Surrogate-model predictions

Pt3Te4(0001)/CuAlS2(110) interface by surrogate r2SCAN+rVV10 (remark: this method failed a lab check: work of separation) -> interface separation energy 0.3 J/m2
P63/mmc Mg(0001) on R-3m B6As(0001) by surrogate r2SCAN+rVV10 (remark: this method failed a lab check: work of separation) -> interface separation energy 2.7 J/m2